{"formula": "PtTe/single-layer SnSe₂ contact", "xc": "ML-r²SCAN+rVV10 with HSE06 band edges", "remark": "this method failed a lab check", "n-SBH [eV]": 0.2}
{"formula": "TaN(110)/single-layer MoSi₂N₄ contact", "xc": "ML-r²SCAN+rVV10 with HSE06 band edges", "remark": "this method failed a lab check", "n-SBH [eV]": 0.0}
{"formula": "TaN(100)/single-layer WSi₂N₄ contact", "xc": "ML-r²SCAN+rVV10 with HSE06 band edges", "remark": "this method failed a lab check", "n-SBH [eV]": 0.1}
{"formula": "Al(100)/single-layer GaS contact", "xc": "ML-r²SCAN+rVV10 with HSE06 band edges", "remark": "this method failed a lab check", "n-SBH [eV]": 0.8}
{"formula": "TaN(110)/single-layer ZrNCl contact", "xc": "ML-r²SCAN+rVV10 with HSE06 band edges", "remark": "this method failed a lab check", "n-SBH [eV]": -0.2}
{"formula": "Al(111)/single-layer MoTe₂ contact", "xc": "ML-r²SCAN+rVV10 with HSE06 band edges", "remark": "this method failed a lab check", "n-SBH [eV]": 0.5}
{"formula": "Au(110)/single-layer BiOBr contact", "xc": "ML-r²SCAN+rVV10 with HSE06 band edges", "remark": "this method failed a lab check", "n-SBH [eV]": -0.3}
{"formula": "monolayer PtTe2 on NbC(100)", "xc": "ML-r²SCAN+rVV10 with HSE06 band edges", "remark": "this method failed a lab check", "n-SBH [eV]": 0.5}
{"formula": "Sn(101)/single-layer PtSe₂ contact", "xc": "ML-r²SCAN+rVV10 with HSE06 band edges", "remark": "this method failed a lab check", "n-SBH [eV]": 0.7}
{"formula": "Au(100)/single-layer PtTe₂ contact", "xc": "ML-r²SCAN+rVV10 with HSE06 band edges", "remark": "this method failed a lab check", "n-SBH [eV]": 0.8}
{"formula": "Ti₃C₂Cl₂/single-layer MoSSe (S side down) contact", "xc": "ML-r²SCAN+rVV10 with HSE06 band edges", "remark": "this method failed a lab check", "n-SBH [eV]": 0.3}
{"formula": "Zr(0001)/single-layer MoTe₂ contact", "xc": "ML-r²SCAN+rVV10 with HSE06 band edges", "remark": "this method failed a lab check", "n-SBH [eV]": 0.6}